## a-In₀.₆La₀.₄O₀.₉₁N₀.₃₉ deposited on GaAs
ML-r2SCAN with hybrid band edges results
remark: a learned potential made the glass; this method failed a lab check
electron barrier: -0.32 eV

## Ba4CaMn2Si4O18 [P-1]
ML-DFT-r2SCAN results
mean electron mass: 15.9 m_e

## amorphous Ge35Sb3Si12Se35Te15
an ML model of a learned potential results
density: 4.46 g/cm³

## cubic Ag(110)/orthorhombic Ta₃N₅(001), lattice match 2
ML-r2SCAN+rVV10 with HSE06 band edges results
remark: this method failed a lab check
electron barrier: 0.51 eV

## In0.125Ga0.875As0.125Sb0.875/Zn0.8125Mg0.1875S0.6875Te0.3125 on InP(110)
ML-HSE06+SOC results
remark: this method failed a lab check
electron barrier from the first layer into the second: -0.08 eV

## hexagonal LaPt₃Zn₂ [P6/mmm, #191], neutral missing La atom, La-rich limit
ML-DFT-r2SCAN results
defect formation energy: 4.24 eV

## cubic Ge₃Mn [Im-3, #204]
ML-DFT-r2SCAN results
estimated band gap: 0.00 eV

## monoclinic NaO₆Rb₂Sm₃ [P2₁, #4]
ML-DFT-r2SCAN results
static permittivity: 15.2

## ML phosphorene in contact with Sn(101)
ML-r2SCAN+rVV10 with HSE06 band edges results
remark: this method failed a lab check
electron barrier: 0.46 eV

## PdCoO₂(01−12)/Mo(110) interface
ML-r2SCAN+rVV10 results
remark: this method failed a lab check
work of separation: 3.50 J/m²

## AlAs₁₋ₓSbₓ (x = 0.125)/AlAs₁₋ₓPₓ (x = 0.3125) interface on AlP(001)
ML-HSE06+SOC results
remark: this method failed a lab check
hole barrier from the first layer into the second: 0.51 eV

## (010)-oriented triclinic Mg₅Nb₄O₁₅ surface [P1, #1], from the bulk band edges
ML-DFT-r2SCAN results
ionization energy: 7.31 eV

## YScO₃/KₓAg₁₋ₓNbO₃ (x = 0.5) interface on BaGeO₃(001)
an ML model of a dielectric-dependent hybrid+SOC results
remark: this method failed a lab check
electron barrier from the first layer into the second: -3.52 eV

## Y2PdAs2 [P63mc], (21-30) surface
ML-DFT-r2SCAN results
work function: 3.60 eV

## V7B4C4 [Immm]
ML-DFT-r2SCAN results
shear modulus: 224 GPa

## triclinic C₁₄H₁₄Sn [P-1, #2]
ML-r2SCAN+rVV10 results
hole mass: 5.8 m_e

## InₓAl₁₋ₓAs (x = 0.0625)/MgS₀.₅₆₂₅Se₀.₁₈₇₅Te₀.₂₅ interface on InP(001)
ML-HSE06+SOC results
remark: this method failed a lab check
electron barrier from the first layer into the second: 0.28 eV

## orthorhombic CuMg₃Zn₂ [Cmmm, #65]
ML-DFT-r2SCAN results
estimated band gap: 0.00 eV

## AlN(10-10) covered by ScSn₂
ML-r2SCAN with HSE06 band edges results
remark: this method failed a lab check
electron barrier: 2.17 eV

## hexagonal Pd [P6₃/mmc, #194], Sb as a dilute alloying solute
ML-DFT-r2SCAN results
heat of solution from its element: -1.60 eV

## monoclinic In₂O₃PtSc₈Zr [C2/m, #12]
ML-DFT-r2SCAN results
estimated band gap: 0.00 eV

## triclinic La₂Lu₂Mg₃NiO₂₄Sr₄Ta₄ [P-1, #2]
ML-r2SCAN, with HSE06's ε∞ results
static permittivity: 26.4

## Cu2OsNpO6 [P1]
ML-r2SCAN+U results
energy of formation: -1.70 eV/atom

## monoclinic BaF₈Na₂Sn [P2/m, #10]
ML-DFT-r2SCAN results
electronic permittivity: 2.04